Estimates for ideal, clean interfaces

formula & functional & remark & interfacial work of separation [J/m²] \\
\hline
Ca2Ga2O5 (010) grown on TeO3 (01-12) & ML-estimated r2SCAN+rVV10 & - & 2.2 \\
HoMg (100) grown on YAlO3 (110) & ML-estimated r2SCAN+rVV10 & this method failed a lab check: work of separation & 2 \\
PbTe (100) grown on BeAl2O4 (010) & ML-estimated r2SCAN+rVV10 & - & 0.8 \\
RuB2 (110) grown on V2C (010) & ML-estimated r2SCAN+rVV10 & - & 4.6 \\
Na (110) grown on zinc-blende BN (110) & ML-estimated r2SCAN+rVV10 & this method failed a lab check: work of separation & 1 \\
Ir (100) grown on NiS (02-21) & ML-estimated r2SCAN+rVV10 & - & 3.2 \\
BaPd (010) grown on Cu3NbS4 (110) & ML-estimated r2SCAN+rVV10 & this method failed a lab check: work of separation & 1.3 \\
MgI2 (0001) grown on Ge2Sb2Te5 (0001) & ML-estimated r2SCAN+rVV10 & - & 0.2 \\
Fm-3m NiSi2(110) on R-3m PtCoO2(01-12) & ML-estimated r2SCAN+rVV10 & - & 2.2 \\
In (110) grown on InGaN2 (010) [wurtzite (10-10)] & ML-estimated r2SCAN+rVV10 & this method failed a lab check: work of separation & 1.6 \\
Y3Ge5 (010) grown on TbMg (110) & ML-estimated r2SCAN+rVV10 & - & 1.8 \\
Mo3B2 (201) grown on TiPtSn (110) & ML-estimated r2SCAN+rVV10 & this method failed a lab check: work of separation & 3.8 \\